Machine-learning estimates for possibly hypothetical materials.

Formula  Theory  Remark  Electron barrier from the first layer into the second [eV]
junction between In0.4375Al0.5625As and Zn0.25Mg0.75Se0.75Te0.25, coherently strained to (001)-oriented InP  ML-HSE06 with spin–orbit coupling  this method failed a lab check  0.27